Surrogate-model predictions

Compound & Functional & Remark & Work of separation [J/m²] \\
\hline
P6/mmm YB2(10-11) on R-3c Ga2O3(01-12) & ML-estimated r2SCAN+rVV10 & this method failed a lab check: work of separation & 2.17 \\
P6$_3$/mmc ZrNi$_3$(0001)/Fm$\bar{3}$m PbTe(111) interface & ML-estimated r2SCAN+rVV10 & this method failed a lab check: work of separation & 1.9 \\